Surrogate-model predictions

| compound | theory | remark | separation work [J m-2] |
|---|---|---|---|
| Fm-3m HfN(100) on Ibam Ba2ZnSb2(010) | surrogate r2SCAN+rVV10 | this method failed a lab check: work of separation | 0.9 |
| hexagonal Ta2GaC(0001)/orthorhombic strontium bismuth tantalate (100) | surrogate r2SCAN+rVV10 | this method failed a lab check: work of separation | 4.02 |